{"formula": "YCrO3", "sg": "R-3c", "xc": "ML-r2SCAN meta-GGA", "G [GPa]": 92}